Estimates for ideal, clean interfaces

When MgB2(10-11) [P6/mmm] deposited on Ni3P(100) [I-4] is calculated with ML-estimated r²SCAN+rVV10, the work of separation is 3 J/m².
We ran ML-estimated r²SCAN+rVV10 on Nb2AlC(0001) [P63/mmc] deposited on ZnSiO3(100) [C2/c] (remark: this method failed a lab check: work of separation) and found that its work of separation is 2.72 J/m².
When Hf5Te4(110) [I4/m] deposited on VNi3(001) [I4/mmm] is calculated with ML-estimated r²SCAN+rVV10, the work of separation is 2.52 J/m².
We ran ML-estimated r²SCAN+rVV10 on P4/mmm TaRu(101) on P63/mmc BN(0001) (remark: this method failed a lab check: work of separation) and found that its work of separation is 0.79 J/m².
We ran ML-estimated r²SCAN+rVV10 on the Ca(111)/PdSi(111) (MnP type) interface (remark: this method has passed no lab check, and failed one on pairs that react) and found that its work of separation is 2.39 J/m².
We ran ML-estimated r²SCAN+rVV10 on Cmcm NaAlF4(010) on I-42d CaGeN2(110) and found that its work of separation is 0.65 J/m².
We ran ML-estimated r²SCAN+rVV10 on SrCaGe(001) [Pnma] deposited on Sr2Si(010) [Pnma] and found that its work of separation is 1.03 J/m².
We ran ML-estimated r²SCAN+rVV10 on Pd7Se2(001) [P21/c] deposited on CdCN2(01-12) [R-3m] (remark: this method failed a lab check: work of separation) and found that its work of separation is 0.84 J/m².
When Cu3Ge(001) [Pmmn] deposited on ZrN(100) [Fm-3m] is calculated with ML-estimated r²SCAN+rVV10, the work of separation is 1.92 J/m².
When TaB(111) [Cmcm] deposited on SiC2N4(111) [Pn-3m] is calculated with ML-estimated r²SCAN+rVV10 (remark: this method failed a lab check: work of separation), the work of separation is 1.72 J/m².
When Fd-3m Pd13Te3(111) on Fm-3m VH2(111) is calculated with ML-estimated r²SCAN+rVV10, the work of separation is 2.35 J/m².
We ran ML-estimated r²SCAN+rVV10 on the Au(111)/Y2Si2O7(111) (thortveitite type) interface (remark: this method failed a lab check: a work of adhesion's change between two substrates) and found that its work of separation is 0.65 J/m².